Surrogate-model predictions

With estimated r2SCAN+rVV10, we obtain for a film of Pt(100) on monoclinic Al2O3(100) (remark: this method failed a lab check: work of separation) a work of separation W_sep of 0.82 J/m².
Calculations on Pb(001) on HfSi2(101) (C49 structure) with estimated r2SCAN+rVV10 (remark: this method has passed no lab check, and failed one on pairs that react) yield a work of separation W_sep of 1.22 J/m².
Calculations on a film of Ba4Ta2O9(0001) on 6H SiC(0001)B with estimated r2SCAN+rVV10 yield a work of separation W_sep of 1.95 J/m².
With estimated r2SCAN+rVV10, we obtain for a film of Ag2F(01-11) on Ta2Si(101) a work of separation W_sep of 2.5 J/m².
With estimated r2SCAN+rVV10, we obtain for a film of KDyS2(0001) on BaZnF4(010) a work of separation W_sep of 0.26 J/m².
With estimated r2SCAN+rVV10, we obtain for a film of Ga2AsP(112) [zincblende (110)] on YCrO3(001) a work of separation W_sep of 1.61 J/m².
Calculations on a film of Cs(110) on ZnO(11-20) with estimated r2SCAN+rVV10 (remark: this method failed a lab check: work of separation) yield a work of separation W_sep of 0.77 J/m².
With estimated r2SCAN+rVV10, we obtain for a film of KHoS2(0001) on MgBr2(0001) a work of separation W_sep of 0.19 J/m².
With estimated r2SCAN+rVV10, we obtain for a film of Pd3S(001) on Y3Ge5(010) a work of separation W_sep of 2.98 J/m².
Calculations on a film of 4H SiC(0001)A on NaRhO2(0001) with estimated r2SCAN+rVV10 yield a work of separation W_sep of 1.12 J/m².
With estimated r2SCAN+rVV10, we obtain for a film of CuAlS2(110) on Cu2O(110) a work of separation W_sep of 1.41 J/m².
With estimated r2SCAN+rVV10, we obtain for a film of hexagonal CdSe(10-10) on SrCaSi(001) a work of separation W_sep of 1.23 J/m².
Calculations on a film of LaMg3(100) on GeAsSe(001) with estimated r2SCAN+rVV10 (remark: this method failed a lab check: work of separation) yield a work of separation W_sep of 1.96 J/m².
With estimated r2SCAN+rVV10, we obtain for a film of Na(100) on ZnP2(001) (remark: this method failed a lab check: work of separation) a work of separation W_sep of 0.76 J/m².
Calculations on Fm-3m GdSb(100) on Pmc21 AlGaN2(010) [wurtzite (10-10)] with estimated r2SCAN+rVV10 (remark: this method failed a lab check: work of separation) yield a work of separation W_sep of 1.52 J/m².
With estimated r2SCAN+rVV10, we obtain for a film of FeSn(20-21) on Pd20Te7(11-20) a work of separation W_sep of 2.34 J/m².
Calculations on Au(111)/N-ended MoN(11−20) with estimated r2SCAN+rVV10 (remark: this method has passed no lab check, and failed one on pairs that react) yield a work of separation W_sep of 0.79 J/m².
With estimated r2SCAN+rVV10, we obtain for Fm-3m BaF2(111) on C2/c MgGeO3(110) a work of separation W_sep of 0.78 J/m².
Calculations on a film of TiSi2(111) [Fddd] on CuAu(001) with estimated r2SCAN+rVV10 yield a work of separation W_sep of 3.09 J/m².
With estimated r2SCAN+rVV10, we obtain for a film of Nb5B6(010) on TaNi2(110) a work of separation W_sep of 4.61 J/m².
With estimated r2SCAN+rVV10, we obtain for a film of MgGeN2(100) on BaTe2(112) a work of separation W_sep of 1.06 J/m².
With estimated r2SCAN+rVV10, we obtain for Fm-3m ScSe(100) on Pm-3m Ni3Ge(100) a work of separation W_sep of 2.92 J/m².
With estimated r2SCAN+rVV10, we obtain for Pm-3m HoHg(110) on Pm-3m TiTc(100) a work of separation W_sep of 3.44 J/m².
Calculations on a film of Ti2O(0001) on Sb2Te(0001) with estimated r2SCAN+rVV10 yield a work of separation W_sep of 1.97 J/m².
Calculations on a film of PdCoO2(0001) on β-Co(111) with estimated r2SCAN+rVV10 yield a work of separation W_sep of 4.57 J/m².
With estimated r2SCAN+rVV10, we obtain for a film of CuGaS2(110) on CuNbO3(110) a work of separation W_sep of 0.72 J/m².
Calculations on Pnma Pt2Ge3(100) on P6/mmm ThNi2(10-11) with estimated r2SCAN+rVV10 yield a work of separation W_sep of 2.87 J/m².
With estimated r2SCAN+rVV10, we obtain for a film of Gd2BiO2(001) on CoSi2(111) a work of separation W_sep of 2.5 J/m².
Calculations on a film of NiSi2(111) on HfSe2(0001) with estimated r2SCAN+rVV10 (remark: this method failed a lab check: work of separation) yield a work of separation W_sep of 0.54 J/m².
With estimated r2SCAN+rVV10, we obtain for P-4m2 InGaAs2(112) [zincblende (110)] on P-43n Ag3PO4(110) a work of separation W_sep of 1.12 J/m².
Calculations on Sr(111)/ReO3(110) with estimated r2SCAN+rVV10 (remark: this method has passed no lab check, and failed one on pairs that react) yield a work of separation W_sep of 2.59 J/m².
Calculations on a film of LaMg(110) on Al(100) with estimated r2SCAN+rVV10 yield a work of separation W_sep of 2.12 J/m².